## amorphous Si–Ta–Sc–Nb–O–N (13.4 at.% Si, 10.6 at.% Ta, 7.4 at.% Sc, 3.9 at.% Nb, 46.7 at.% O and 18.1 at.% N)
ML-DFT-r2SCAN results
remark: a learned potential made the glass
E_form: -2.46 eV/atom

## amorphous SiAsSeS (atomic ratio Si:As:Se:S = 17:27:33:23)
ML-r²SCAN+D3 results
remark: a learned potential made the glass
E_form: -0.26 eV/atom

## amorphous As31Ge19Si16Se34
ML-r²SCAN+D3 results
remark: a learned potential made the glass
E_form: -0.08 eV/atom

## amorphous Si–Sr–Al–O (16.1 at.% Si, 12.2 at.% Sr, 11 at.% Al and 60.8 at.% O)
ML-DFT-r2SCAN results
remark: a learned potential made the glass
E_form: -3.15 eV/atom

## amorphous Si–Y–La–O (15.5 at.% Si, 14.4 at.% Y, 7 at.% La and 63.1 at.% O)
ML-DFT-r2SCAN results
remark: a learned potential made the glass
E_form: -3.46 eV/atom

## amorphous GeSbS (atomic ratio Ge:Sb:S = 33:12:55)
ML-r²SCAN+D3 results
remark: a learned potential made the glass
E_form: -0.20 eV/atom

## amorphous SiAsSe (atomic ratio Si:As:Se = 21:5:74)
ML-r²SCAN+D3 results
remark: a learned potential made the glass
E_form: -0.24 eV/atom

## amorphous GaAsSb (atomic ratio Ga:As:Sb = 6:56:38)
ML-r²SCAN+D3 results
remark: a learned potential made the glass
E_form: -0.06 eV/atom

## amorphous Si–La–Ti–O–N (30.9 at.% Si, 2.5 at.% La, 2.5 at.% Ti, 51.3 at.% O and 12.8 at.% N)
ML-DFT-r2SCAN results
remark: a learned potential made the glass
E_form: -2.55 eV/atom

## amorphous Ge58Sc24Al18 oxide
ML-DFT-r2SCAN results
remark: a learned potential made the glass
E_form: -2.59 eV/atom

## amorphous Si–Mg–Sc–O–N (29.2 at.% Si, 5.2 at.% Mg, 2.6 at.% Sc, 54.2 at.% O and 8.8 at.% N)
ML-DFT-r2SCAN results
remark: a learned potential made the glass
E_form: -2.66 eV/atom

## amorphous Si–Y–Ca–O–N (21.6 at.% Si, 11.6 at.% Y, 8.3 at.% Ca, 37.4 at.% O and 21 at.% N)
ML-DFT-r2SCAN results
remark: a learned potential made the glass
E_form: -2.57 eV/atom

## amorphous Se54Al39La7 oxide
ML-DFT-r2SCAN results
remark: a learned potential made the glass
E_form: -2.24 eV/atom

## amorphous La–Si–O–N (22.1 at.% La, 16 at.% Si, 55 at.% O and 6.8 at.% N)
ML-DFT-r2SCAN results
remark: a learned potential made the glass
E_form: -3.21 eV/atom

## amorphous Si–Y–Al–O (20.5 at.% Si, 11.5 at.% Y, 3.9 at.% Al and 64.1 at.% O)
ML-DFT-r2SCAN results
remark: a learned potential made the glass
E_form: -3.22 eV/atom

## amorphous Sb14Ge9Se77
ML-r²SCAN+D3 results
remark: a learned potential made the glass
E_form: -0.07 eV/atom

## amorphous Ga88Ti8Al4 oxynitride with 12% N
ML-DFT-r2SCAN results
remark: a learned potential made the glass
E_form: -2.15 eV/atom

## amorphous Sc–Si–La–O (17.4 at.% Sc, 14.8 at.% Si, 4.8 at.% La and 63 at.% O)
ML-DFT-r2SCAN results
remark: a learned potential made the glass
E_form: -3.39 eV/atom

## amorphous GeSiSbTeS (atomic ratio Ge:Si:Sb:Te:S = 20:12:31:20:17)
ML-r²SCAN+D3 results
remark: a learned potential made the glass
E_form: -0.03 eV/atom

## amorphous Ta69Al21La10 oxide
ML-DFT-r2SCAN results
remark: a learned potential made the glass
E_form: -3.04 eV/atom

## amorphous Y75Si18Ti7 oxide
ML-DFT-r2SCAN results
remark: a learned potential made the glass
E_form: -3.47 eV/atom

## amorphous Si76Sr24 oxide
ML-DFT-r2SCAN results
remark: a learned potential made the glass
E_form: -3.02 eV/atom

## amorphous Sr67Si26Ta7 oxynitride with 18% N
ML-DFT-r2SCAN results
remark: a learned potential made the glass
E_form: -2.76 eV/atom

## amorphous PdAsS (atomic ratio Pd:As:S = 19:28:53)
ML-r²SCAN+D3 results
remark: a learned potential made the glass
E_form: -0.28 eV/atom